According to ML-r²SCAN, Np4RbK3Cs8O20 in P2_1/c, no. 14 has an enthalpy of formation of -2.4 eV/atom.